Estimated by a model fitted to DFT

At the ML-predicted HSE06 level, the Hf vacancy adjacent to Li at a site normally held by Hf in monoclinic HfO2 (remark: shallow levels aren't counted) shows a -3/-4 charge-state transition energy above the VBM of 2.55 eV.
According to estimated r2SCAN, interstitially diffusing Hf with charge +1 in zinc-blende GaAs has a migration energy of 1.99 eV.
At the ML-estimated HSE06 level, the nearest-neighbour pair of the Mo-on-La substitution and an empty O lattice site in rhombohedral perovskite LaAlO3 (remark: shallow levels aren't counted) shows a charge transition level (0/-1) below the conduction band minimum of 0.86 eV.
At the estimated HSE06 level, the Al_Ga-P_Zn complex in crystalline InGaZnO4, with Ga and Zn ordered in rows (remark: shallow levels aren't counted) shows a transition level above valence band (+3/+1) of 2.29 eV.
At the estimated HSE06 level, the O_N-Sb_Ga complex in wurtzite GaN (space group P63mc) shows a binding energy of the neutral pair of 0.54 eV.
At the surrogate HSE06 level, the interstitial W atom with charge +1 in garnet Y3Al5O12 shows a migration energy of 1.26 eV.
According to surrogate HSE06, the Ta_Zr-Zr_i complex in baddeleyite (ZrO2) has a binding energy evaluated at the conduction band's bottom of 1.11 eV.
At the ML-HSE06 level, substitutional silicon on the oxygen sublattice beside iron substituting for aluminum in α-Al2O3 shows a complex binding energy for total charge 0 of 1.59 eV.
According to ML-HSE06, a nearest-neighbor pair of a Mn interstitial and a C_Si substitution in β-Si3N4 (remark: shallow levels aren't counted) has a E(+1/0) − E_VBM of 2.8 eV.
According to surrogate HSE06, one Fe atom in place of a host Ge atom and a vacant Si site on neighbouring sites in SiGe, ordered as zinc blende (the real alloy is random) has a binding energy evaluated at the valence band's top of 1.04 eV.
At the ML-predicted HSE06 level, an O monovacancy next to vanadium in an interstitial position in OZn (remark: shallow levels aren't counted) shows an E_CBM - E(+3/+2) of 1.37 eV.
At the surrogate HSE06 level, the Hf_Y-Cu_i complex in cubic Y2O3 (space group Ia-3) shows a binding energy at E_F = the conduction band's bottom of 0.29 eV.